# Machine-learning estimates

We ran ML-RPBE on the (112) surface of La2Ir4ZnSb3 (P-4m2) and found that its CH3 adsorption energy (RPBE) is 0.72 eV.
When the CdS/InxAl1−xAs (x = 0.5625) heterojunction, strained to CdS0.6875Se0.3125 (110) is calculated with ML-HSE06 with spin–orbit coupling (remark: this method failed a lab check), the VBO (CdS relative to In0.5625Al0.4375As) is -1.22 eV.
We ran ML-r2SCAN on a (31-1) slab of ordered Sr1.5Ca0.5Pt (C2/m, no. 12) and found that its E_vac − E_F is 2.61 eV.
We ran ML-r2SCAN on a (211) slab of gold vanadium antimonide (Au2VSb) (Pmma, no. 51) and found that its E_vac − E_F is 4.53 eV.